# Predictions of a model fitted to DFT for real and hypothetical materials

crystal & theory & remark & result \\
\hline
Si20.7La14.9Y3.5O44.4N16.4 glass & ML-hybrid DFT (HSE06) & a learned potential made the glass & estimated gap with tail states 4.34 eV \\
a-Si$_{0.2}$As$_{0.33}$Se$_{0.47}$ & ML-r²SCAN+D3 & a learned potential made the glass & estimated electronic band gap ignoring tail states 1.89 eV \\
a-Ge$_{0.16}$Sb$_{0.18}$Te$_{0.66}$ & ML-hybrid DFT (HSE06) & a learned potential made the glass & estimated electronic band gap ignoring tail states 1.18 eV \\
a-Si$_{0.49}$La$_{0.43}$Ba$_{0.08}$O$_{1.705}$ & ML-DFT (r2SCAN) & a learned potential made the glass & estimated gap with tail states 4.48 eV \\
amorphous Al32La29As27Ta12 oxide & ML-hybrid DFT (HSE06) & a learned potential made the glass & estimated gap with tail states 5.20 eV \\
amorphous Si63Sc25Y12 oxide & ML-hybrid DFT (HSE06) & a learned potential made the glass & estimated gap with tail states 5.72 eV \\
amorphous Ge18As15Sb15Te52 & ML-r²SCAN+D3 & a learned potential made the glass & estimated electronic band gap ignoring tail states 1.00 eV \\
a-Si$_{0.12}$As$_{0.19}$Sb$_{0.14}$Te$_{0.37}$Se$_{0.18}$ & ML-r²SCAN+D3 & a learned potential made the glass & estimated electronic band gap ignoring tail states 1.31 eV \\
a-Ge$_{0.37}$As$_{0.11}$Se$_{0.26}$S$_{0.26}$ & ML-r²SCAN+D3 & a learned potential made the glass & estimated electronic band gap ignoring tail states 1.63 eV \\
a-Ge$_{0.44}$As$_{0.06}$Te$_{0.1}$Se$_{0.4}$ & ML-hybrid DFT (HSE06) & a learned potential made the glass & estimated electronic band gap ignoring tail states 1.68 eV \\
amorphous Si85Ti15 oxynitride with 36% N & ML-DFT (r2SCAN) & a learned potential made the glass & estimated gap with tail states 1.95 eV \\
a-Si$_{0.11}$As$_{0.14}$Se$_{0.75}$ & ML-r²SCAN+D3 & a learned potential made the glass & estimated electronic band gap ignoring tail states 1.79 eV \\
a-Ga$_{0.14}$Si$_{0.16}$Se$_{0.7}$ & ML-hybrid DFT (HSE06) & a learned potential made the glass & estimated electronic band gap ignoring tail states 2.35 eV \\
amorphous Sr51Si40Y9 oxide & ML-hybrid DFT (HSE06) & a learned potential made the glass & estimated gap with tail states 5.16 eV \\
amorphous Al71Sr16Se13 oxide & ML-hybrid DFT (HSE06) & a learned potential made the glass & estimated gap with tail states 4.92 eV \\
amorphous Ga20Se66Te14 & ML-hybrid DFT (HSE06) & a learned potential made the glass & estimated electronic band gap ignoring tail states 1.61 eV \\
a-SiMgLaO$_{x}$N$_{y}$ (Si:Mg:La = 51:43:6, O:N = 70:30) & ML-DFT (r2SCAN) & a learned potential made the glass & estimated gap with tail states 3.26 eV \\
a-As$_{0.14}$Se$_{0.86}$ & ML-r²SCAN+D3 & a learned potential made the glass & estimated electronic band gap ignoring tail states 1.61 eV \\
amorphous Si41Mg38Sr21 oxynitride with 6% N & ML-DFT (r2SCAN) & a learned potential made the glass & estimated gap with tail states 3.64 eV \\
amorphous La42Al37Ti21 oxide & ML-hybrid DFT (HSE06) & a learned potential made the glass & estimated gap with tail states 4.90 eV \\
a-SiSrO$_{x}$N$_{y}$ (Si:Sr = 74:26, O:N = 78:22) & ML-hybrid DFT (HSE06) & a learned potential made the glass & estimated gap with tail states 4.44 eV \\
a-Ga$_{0.12}$Te$_{0.88}$ & ML-r²SCAN+D3 & a learned potential made the glass & estimated electronic band gap ignoring tail states 0.86 eV \\
a-Si$_{0.88}$Mg$_{0.12}$O$_{1.88}$ & ML-hybrid DFT (HSE06) & a learned potential made the glass & estimated gap with tail states 5.84 eV \\
a-Ge$_{0.06}$As$_{0.2}$Sb$_{0.74}$ & ML-r²SCAN+D3 & a learned potential made the glass & estimated electronic band gap ignoring tail states 1.05 eV \\
a-AlSiScSrO$_{x}$N$_{y}$ (Al:Si:Sc:Sr = 48:27:18:7, O:N = 75:25) & ML-hybrid DFT (HSE06) & a learned potential made the glass & estimated gap with tail states 4.30 eV \\
a-Si$_{0.61}$Al$_{0.3}$Mg$_{0.09}$O$_{1.76}$ & ML-DFT (r2SCAN) & a learned potential made the glass & estimated gap with tail states 4.59 eV \\
a-SiAlHfO$_{x}$N$_{y}$ (Si:Al:Hf = 73:22:5, O:N = 83:17) & ML-DFT (r2SCAN) & a learned potential made the glass & estimated gap with tail states 3.70 eV \\
amorphous Al66La12Ge13Mg9 oxide & ML-hybrid DFT (HSE06) & a learned potential made the glass & estimated gap with tail states 5.12 eV \\
amorphous Si62Al38 oxynitride with 24% N & ML-DFT (r2SCAN) & a learned potential made the glass & estimated gap with tail states 3.76 eV \\
a-GeYO$_{x}$N$_{y}$ (Ge:Y = 65:35, O:N = 60:40) & ML-hybrid DFT (HSE06) & a learned potential made the glass & estimated gap with tail states 3.70 eV \\
amorphous Te62La38 oxide & ML-DFT (r2SCAN) & a learned potential made the glass & estimated gap with tail states 2.80 eV \\
a-Ga$_{0.14}$As$_{0.35}$Se$_{0.45}$S$_{0.06}$ & ML-r²SCAN+D3 & a learned potential made the glass & estimated electronic band gap ignoring tail states 1.59 eV \\